Surrogate-model predictions

According to estimated HSE06, manganese at a zirconium site paired with substitutional yttrium on the hafnium sublattice in HfZrO4 (Pc) (an ordered alloy) has a charge-conserving binding energy for Mn_Zr(0) + Y_Hf(-1) → Mn_Zr–Y_Hf(-1) of 0.1 eV. According to ML-estimated HSE06, a nearest-neighbor pair of substitutional As on the Zn sublattice and Al in place of one Ga atom in crystalline InGaZnO4, with Ga and Zn ordered in rows has a binding energy when E_F lies at the conduction band's bottom of 0.03 eV. At the estimated HSE06 level, the nearest-neighbour pair of substitutional B on the Mo site and the Ta-on-Mo substitution in bulk 2H-MoS2 shows a binding energy (positive if they attract) (B_Mo(0) + Ta_Mo(-1) + h⁺ → B_Mo–Ta_Mo(0)) of 0.42 eV. At the estimated HSE06 level, a Cr_i interstitial next to a potassium atom at an interstitial site in 3C-SiC shows a complex binding energy with E_F at the conduction band's bottom of 0.49 eV. According to estimated HSE06, a vacancy on the Zn sublattice and Te at a site normally held by O side by side in wurtzite ZnO (P63mc) has a complex binding energy for total charge -2 of 1.59 eV. At the estimated HSE06 level, the 1NN complex of a single Be interstitial with the Ni_Ga substitutional defect in wurtzite GaN shows a binding energy (positive if they attract) (Ni_Ga(-1) + Be_i(+2) → Ni_Ga–Be_i(+1)) of 1.5 eV. According to ML-HSE06, the 1NN complex of the Sb-on-Ti substitution with one In atom in place of a host Ti atom in anatase (TiO2) has a pair binding energy for a Fermi level at mid-gap of 0.1 eV. At the ML-HSE06 level, substitutional Ag on the Ge sublattice next to N at an O site in rutile GeO2 shows an energy lowering upon pairing, Ag_Ge(-2) + N_O(0) → Ag_Ge–N_O(-2) of 0.48 eV. According to ML-estimated HSE06, a complex of Zr at an Al site and a K atom at an interstitial site in sapphire (Al2O3) has a binding energy evaluated at the conduction band's bottom of 1.33 eV. At the ML-predicted HSE06 level, the Si_Te-Sn_Zn complex in ZnTe (F-43m) shows a binding energy in the neutral charge state of 2.47 eV. According to estimated HSE06, Al on the Ga sublattice adjacent to a single Be atom replacing Ga in ZB GaAs has a binding energy (Fermi level at the valence band's top) of -0.02 eV. According to surrogate HSE06, the 1NN complex of a single Na atom replacing Al with the N vacancy in wurtzite AlN has a binding energy with the Fermi level at mid-gap of 2.5 eV. At the estimated HSE06 level, a H_i interstitial beside Y in place of one Ti atom in tetragonal SrTiO3 shows a complex binding energy, Y_Ti(-1) + H_i(+1) → Y_Ti–H_i(0) of -0.1 eV. At the surrogate HSE06 level, interstitial Fe next to interstitial Li in bulk 2H-WS2 shows a binding energy (positive if they attract) (Fe_i(+1) + Li_i(+1) → Fe_i–Li_i(+2)) of -0.37 eV. At the ML-HSE06 level, a nearest-neighbor pair of substitutional Ta on the Cd sublattice and Sr substituting for Cd in zinc-blende CdTe (F-43m) shows a binding energy (positive if they attract) (between neutral defects) of 0.07 eV. According to ML-estimated HSE06, a complex of a boron atom occupying a hafnium site and an extra, interstitial sodium atom in monoclinic HfO2 has a binding energy of the complex formed via B_Hf(-2) + Na_i(+1) → B_Hf–Na_i(-1) of 1.77 eV.